Surrogate-model predictions

With ML-HSE06, we obtain for C on Al's site next to interstitial N in alpha-Al2O3 (space group R-3c) (remark: shallow levels aren't counted) a transition level above valence band (+3/+2) of 1.11 eV.

Calculations on Re incorporated on the Zr sublattice neighboring an interstitial Be atom in monoclinic ordered Hf<sub>0.5</sub>Zr<sub>0.5</sub>O<sub>2</sub> (space group Pc, monoclinic) (ordered alloy structure) with surrogate HSE06 (remark: shallow levels aren't counted) yield a transition level above valence band (-2/-3) of 5.14 eV.